{"formula": "(211) tetragonal Rh4CaAs2 surface", "sg": "P4_2/mnm", "xc": "ML-BEEF-vdW, on RPBE's structures", "adsorption energy of S by BEEF-vdW [eV]": -1.83}
{"formula": "monoclinic Th2La3N4", "sg": "C2/m", "case": "neutral N monovacancy, N-rich", "xc": "ML-DFT (r2SCAN)", "formation energy [eV]": 3.97}
{"formula": "Ag", "sg": "Fm-3m", "case": "Ag migration by the interstitial mechanism, path: the easiest", "xc": "ML-r2SCAN on a learned potential's paths", "migration barrier [eV]": 0.04}
{"formula": "MoB (110)–Pd (001) interface", "xc": "ML-r2SCAN+rVV10", "remark": "this method failed a lab check", "work of separation [J/m²]": 4.11}
{"formula": "HClO3", "sg": "C2", "xc": "ML-r2SCAN and r2SCAN+rVV10", "electronic permittivity": 2.46}
{"formula": "monoclinic Zn4O9As2", "sg": "P2_1/c", "case": "H at an interstitial site", "xc": "ML-hybrid DFT (HSE06)", "remark": "further charges may be stable", "transition level above valence band (+1/0) [eV]": 3.76}
{"formula": "junction between In0.5Ga0.5As0.0625Sb0.9375 and CdSeTe (Te fraction 0.125), coherently strained to (001)-oriented In0.0625Al0.9375Sb", "xc": "ML-HSE06 + SOC", "remark": "this method failed a lab check", "electron barrier from the first layer into the second [eV]": -0.30}
{"formula": "amorphous La50Al44Ti6 oxide", "xc": "ML-DFT (r2SCAN)", "remark": "a learned potential made the glass", "formation energy [eV/atom]": -3.41}
{"formula": "(201) orthorhombic Bi2BeS4 surface", "sg": "Pnma", "xc": "ML-r2SCAN+U", "ionization potential [eV]": 5.68}
{"formula": "RbBiO3", "sg": "R-3", "case": "(0001) surface", "xc": "ML-DFT (r2SCAN)", "ionization potential [eV]": 4.36}
{"formula": "amorphous Se-Ge-Te-S (42 at.% Ge, 9 at.% Te and 5 at.% S, balance Se)", "xc": "ML-r2SCAN+rVV10", "remark": "a learned potential made the glass", "density [g/cm³]": 4.59}
{"formula": "tetragonal Sn2HgCaAs4", "sg": "I-4", "case": "Li on the Hg site", "xc": "ML-r2SCAN+rVV10 with HSE06 band edges", "remark": "further charges may be stable", "transition level above valence band (0/-1) [eV]": 0.02}
{"formula": "monoclinic Ta2RaRb2O7", "sg": "Cm", "xc": "ML-DFT (r2SCAN)", "bulk modulus [GPa]": 81}
{"formula": "amorphous SiO2/HfO2 with an oxide layer of 50% Mg and 50% Sn", "xc": "ML-DFT (r2SCAN)", "remark": "a learned potential made the glass; this method failed a lab check; the HfO2 is largely crystalline", "threshold shift [V]": -0.164}
{"formula": "TiMn5TeAs4Se2", "sg": "P-4m2", "xc": "ML-DFT (r2SCAN)", "resistivity at 300 K [μΩ cm]": 81}
{"formula": "BeCo/diamond (111)", "xc": "ML-r2SCAN with HSE06 band edges", "remark": "this method failed a lab check", "electron barrier [eV]": 4.30}
{"formula": "ZnScRhO4", "sg": "Imma", "xc": "ML-hybrid DFT (HSE06)", "estimated band gap [eV]": 2.76}
{"formula": "CaY2Sr2AlB12", "sg": "Pnma", "xc": "ML-DFT (r2SCAN)", "shear modulus [GPa]": 113}
{"formula": "(210) Heusler SnZrNi2 surface", "xc": "ML-RPBE", "adsorption energy of C by RPBE [eV]": 1.68}
{"formula": "(201) monoclinic Ti8ScO6 surface", "sg": "P2/c", "xc": "ML-DFT (r2SCAN)", "work function [eV]": 3.40}
{"formula": "FeSiO4·H2O", "sg": "C2/c", "xc": "ML-r2SCAN+U", "remark": "without LO-TO splitting", "highest zone-center phonon [cm-1]": 3593}
{"formula": "(211) orthorhombic B6MoO12 surface", "sg": "Pnnm", "xc": "ML-DFT (r2SCAN)", "ionization potential [eV]": 7.89}
{"formula": "ZrSi/CdS (10-10)", "xc": "ML-DFT (r2SCAN)", "interface energy [J/m²]": -0.15}
{"formula": "Hf4AlC2", "sg": "P42/m", "case": "(100) surface", "xc": "ML-DFT (r2SCAN)", "adsorption energy of CH3 by r2SCAN [eV]": -0.49}
{"formula": "orthorhombic FeP2 (010)/hexagonal AgCoO2 (10-10) heterojunction", "xc": "ML-r2SCAN+rVV10 with HSE06 band edges", "valence offset (film less substrate) [eV]": 0.34}
{"formula": "(211) tetragonal Zn4Hg4Cd7GeS16 surface", "sg": "I-4", "xc": "ML-DFT (r2SCAN)", "surface energy [J/m2]": 0.41}
{"formula": "amorphous Zr62Bi38 oxide", "xc": "ML-r2SCAN+rVV10", "remark": "a learned potential made the glass", "density [g/cm³]": 6.75}
{"formula": "amorphous As30Si12Te58", "xc": "ML-r2SCAN+rVV10", "remark": "a learned potential made the glass", "density [g/cm³]": 5.00}
{"formula": "monoclinic Ga2Sr3As4", "sg": "C2/c", "case": "As-on-Ga antisite defect", "xc": "ML-r2SCAN+rVV10 with HSE06 band edges", "remark": "further charges may be stable", "transition level above valence band (0/-1) [eV]": 1.04}
{"formula": "Ba16Sn7GeS32", "sg": "P1", "xc": "ML-r2SCAN+rVV10", "remark": "without LO-TO splitting", "highest zone-center phonon [cm-1]": 403}
{"formula": "P3221 SiO2(01-11) on Pm-3m BaSnO3(110)", "xc": "ML-r2SCAN+rVV10 with HSE06 band edges", "valence offset (film less substrate) [eV]": -1.01}
{"formula": "junction between KTaO3 and PbTi0.25Ge0.75O3, coherently strained to (001)-oriented KTa0.75Sb0.25O3", "xc": "an ML model of a dielectric-dependent hybrid + SOC", "remark": "this method failed a lab check", "hole barrier from the first layer into the second [eV]": -1.03}